crystal, symmetry, system, theory, remark, result
Li3CrH2O2, Cmmm, -, ML-r²SCAN, -, predicted electronic band gap 2.4 eV
MgS0.3125Se0.6875/InAs0.9375Sb0.0625 on Zn0.125Mg0.875Se(001), -, -, ML-HSE06 with spin–orbit coupling, this method failed a lab check, conduction band offset (InAs0.9375Sb0.0625 relative to MgS0.3125Se0.6875) -1.3 eV
CsTh6Al7Ge2Ga9, No. 38, -, ML-r²SCAN, -, predicted electronic band gap 0.0 eV
zirconium vanadium oxide (ZrV2O6), No. 14, -, ML-r2SCAN+U, -, G 100 GPa
Nb4Sc4Pb7RbO24, No. 115, "neutral V_{O} defect, O-rich", ML-r²SCAN, -, defect formation energy 0.6 eV
amorphous In46Ge19Te23Se12, -, -, ML-r2SCAN+rVV10, a learned potential made the glass, E_form -0.2 eV per atom
TaSi gate electrode on HfSiO4, -, -, ML-r²SCAN, a learned potential made the glass; this method failed a lab check, EWF 4.3 eV
Ca2HfO4, Pbca, -, ML-HSE06, -, static dielectric constant κ 18
NiCdAl32MgSb34, No. 12, -, ML-r²SCAN, -, bulk modulus B 54 GPa
lithium strontium tin telluride (Li2SrSnTe4), No. 121, -, ML-LDA, -, predicted electronic band gap 0.4 eV
titanium tin oxide (TiSnO4), No. 65, Ga_{Sn} defect, ML-DD-RSH-CAM, further charges may be stable, E(0/-1) - E_VBM 1.3 eV
amorphous Mg79Ta13Sc8 oxynitride with 25% N, -, -, an ML model of a learned potential, -, mass density (ρ) 4.1 g/cm^3